Estimated by a model fitted to DFT

According to estimated HSE06, Sc occupying one La site immediately neighbouring F substituting for O in hexagonal La2O3 has a binding energy (positive if they attract) (Fermi level at mid-gap) of 0.22 eV. At the surrogate HSE06 level, C on the Zr sublattice as a nearest neighbour of the La_Hf substitutional defect in Hf0.5Zr0.5O2 in hafnia's polar orthorhombic form, with Hf and Zr in alternate (001) planes shows a neutral-state association energy of 1.38 eV. According to ML-HSE06, one In atom in place of a host Ga atom and substitutional W on the Ga site on neighbouring sites in β-Ga2O3 has a binding energy for E_F pinned at the conduction band's bottom of -0.01 eV. According to ML-estimated HSE06, the B_Ga-N_O pair in InGaZnO4 (P2/m) (an ordered alloy) has a binding energy of the complex formed via B_Ga(0) + N_O(-1) → B_Ga–N_O(-1) of 0.08 eV. According to ML-HSE06, a complex of Mn at an interstitial site and Te on the O sublattice at nearest-neighbour separation in fluorite CeO2 has a binding energy (positive if they attract) (Fermi level at mid-gap) of 0.69 eV. At the surrogate HSE06 level, indium at a tin site next to an extra, interstitial chlorine atom in rutile SnO2 (P42/mnm) shows a binding energy (positive if they attract) (between neutral defects) of 3.07 eV. At the ML-estimated HSE06 level, the Lu-on-Hf substitution and La substituting for Hf on neighbouring sites in polar orthorhombic HfO2 shows a charge-conserving binding energy for La_Hf(-1) + Lu_Hf(-1) → La_Hf–Lu_Hf(-2) of -0.13 eV. At the estimated HSE06 level, a complex of In at a Si site and a Mn_i interstitial in diamond cubic Si shows a Fermi-level-dependent binding energy at the valence band's top of 1.01 eV. According to ML-estimated HSE06, an interstitial C atom and the F_i defect side by side in wurtzite ZnO has a complex binding energy for total charge 0 of 1.27 eV. According to ML-predicted HSE06, P occupying one Al site next to Ga at a site normally held by Al in theta-Al2O3 (C2/m) has a binding energy at E_F = the valence band's top of -0.03 eV. At the ML-predicted HSE06 level, Ta substituting for Zr paired with Al substituting for Zr at nearest-neighbour distance in monoclinic ZrO2 shows an energy gain upon Al_Zr(0) + Ta_Zr(+1) → Al_Zr–Ta_Zr(+1) of 0.14 eV. At the surrogate HSE06 level, the Fe_In-Re_In complex in bixbyite In2O3 (Ia-3) shows a binding energy of the pair in charge state +1 of 0.79 eV. At the surrogate HSE06 level, Re on Si's site next to interstitial Be in orthorhombic Si2N2O shows a stabilization energy of the pair in Re_Si(-1) + Be_i(0) → Re_Si–Be_i(-1) of 2.04 eV. At the ML-HSE06 level, a nearest-neighbor pair of Sc on the Mg site and a Cd atom occupying a Mg site in rock-salt MgO shows a binding energy (positive if they attract) (Cd_Mg(-1) + Sc_Mg(0) → Cd_Mg–Sc_Mg(-1)) of 0.51 eV. At the estimated HSE06 level, one Mo atom in place of a host Ga atom in the first coordination shell of Sr occupying one Ga site in zinc-blende GaP shows a complex binding energy for total charge -2 of -0.15 eV. At the ML-HSE06 level, the 1NN complex of C at an interstitial site with one F atom in place of a host O atom in α-quartz SiO2 shows a complex binding energy, F_O(+1) + C_i(0) → F_O–C_i(+1) of 1.68 eV. At the estimated HSE06 level, Li substituting for Be next to a vacancy left by a missing Be atom in wurtzite BeO (P63mc) shows a binding energy of the complex formed via Li_Be(-1) + v_Be(0) → Li_Be–v_Be(-1) of 0.69 eV. According to ML-predicted HSE06, the Mn_Ge substitutional defect adjacent to interstitial Cr in diamond-cubic Ge (Fd-3m) has a binding energy at E_F = mid-gap of 1.04 eV. At the ML-predicted HSE06 level, Se on the N sublattice next to Ga occupying one Al site in wurtzite AlN shows a defect-pair binding energy for Ga_Al(0) + Se_N(0) → Ga_Al–Se_N(0) of 0.34 eV. At the ML-predicted HSE06 level, Sn on Ge's site next to interstitial Li in hexagonal GeO2 shows a fixed-charge binding energy (q = +1) of 0.07 eV. According to surrogate HSE06, the C_B substitutional defect immediately neighbouring Si at a site normally held by B in bulk hexagonal BN has a binding energy (positive if they attract) (Fermi level at the valence band's top) of -0.9 eV. At the ML-estimated HSE06 level, the B_W-S_Se pair in 2H-WSe2 (P63/mmc) shows a stabilization energy of the pair in B_W(-2) + S_Se(0) → B_W–S_Se(-2) of 0.04 eV. According to ML-estimated HSE06, a complex of magnesium in place of one silicon atom and silicon at a carbon site in 4H-SiC (P63mc) has a fixed-charge binding energy (q = +5) of 3.01 eV. At the ML-HSE06 level, a N atom occupying a C site paired with an O_C substitution in C (Fd-3m) shows a binding energy of the pair in charge state +1 of 2.51 eV. At the ML-estimated HSE06 level, the nearest-neighbour configuration of a single Ni interstitial and P at a site normally held by In in In0.5Ga0.5As, with In and Ga in alternate (001) planes (the real alloy is mostly random) shows a binding energy (positive if they attract) (P_In(+2) + Ni_i(0) → P_In–Ni_i(+2)) of 0.23 eV. At the ML-HSE06 level, the Hf_Ga-Ni_i complex in wurtzite GaN shows a binding energy (positive if they attract) (Fermi level at the valence band's top) of -1.09 eV. At the ML-estimated HSE06 level, a complex of lutetium in place of one tin atom and magnesium substituting for tin in romarchite (SnO) shows a binding energy for Lu_Sn(-1) + Mg_Sn(0) → Lu_Sn–Mg_Sn(-1) of 0.15 eV. According to ML-HSE06, Re on the In sublattice and a single B atom replacing In side by side in zinc-blende InP has a binding energy of the neutral pair of -0.02 eV. According to ML-estimated HSE06, the W-on-Ga substitution next to B on the Ga sublattice in cubic GaAs has a Fermi-level-dependent binding energy at mid-gap of 0.05 eV. At the ML-estimated HSE06 level, the 1NN complex of interstitial Cl with H at an interstitial site in anatase TiO2 (I41/amd) shows a pair binding energy for a Fermi level at mid-gap of 0.11 eV. According to estimated HSE06, Fe on Cu's site next to P on Cu's site in Cu2O (Pn-3m) has a binding energy of the 0 complex of 0.32 eV. At the estimated HSE06 level, a single Zn atom replacing Y with Ga at a site normally held by Y as its nearest neighbour in cubic Y2O3 shows a binding energy (positive if they attract) (between neutral defects) of 0.58 eV.